Surrogate-model predictions

crystal & symmetry & system & method & migration barrier [eV] \\
\hline
BAs & F-43m & Te migration by the interstitial mechanism, zinc-blende, charge -2 & ML-predicted DFT-HSE06 & 1.73 \\
In2O3 (indium(III) oxide) & Ia-3 & migration of the helium interstitial, bixbyite, 2+ charge state & ML-predicted DFT-HSE06 & 1.12 \\
Y3Al5O12 (YAG) & Ia-3d & migration of the calcium interstitial, garnet, 2+ charge state & ML-predicted DFT-HSE06 & 0.92 \\
SiC (silicon carbide) & F-43m & diffusion of carbon-site bismuth via carbon vacancies, 3C, 2- charge state & ML-estimated DFT-r2SCAN & 4.61 \\
ZnSe & F-43m & Mn migration by the vacancy mechanism, zinc-blende, on Zn's site, paired with a vacancy of Zn, charge -3 & surrogate DFT-r2SCAN & 1.36 \\
HfO2 (hafnia) & Pca21 & migration of the cobalt interstitial, polar orthorhombic, 2+ charge state & ML-predicted DFT-HSE06 & 2.86 \\
GeO2 (germania) & P3121 & migration of the antimony interstitial, α-quartz, 1- charge state & estimated DFT-r2SCAN & 0.92 \\
ZnTe (zinc telluride) & F-43m & diffusion of tellurium-site carbon via tellurium vacancies, zinc-blende, 2+ charge state & ML-predicted DFT-r2SCAN & 1.71 \\